Estimates, from a fitted model

Table. ML-estimated Young's modulus [GPa].
Fe0.64Co0.36: 214
Ti0.37W0.63C: 513
EuS2: 82
Ni3B2Te6: 55
Re0.75Rh0.25B4: 461
HfTiGaN: 267
Hf1.4Ta0.6Co: 128
Al2MoP4: 162